Estimated by a model fitted to DFT

4H-SiC, extra, interstitial Be atom next to a N atom at an interstitial site / ML-HSE06 / binding energy (positive if they attract) (between neutral defects) 2.13 eV
monoclinic HfO2, 1NN complex of W occupying one Hf site with W on the Hf sublattice / estimated HSE06 / binding energy (positive if they attract) (Fermi level at mid-gap) 0.09 eV